At the ML-r2SCAN+rVV10 level, amorphous In0.46Sn0.29B0.25O1.645 (remark: a learned potential made the glass) shows an E of 104 GPa.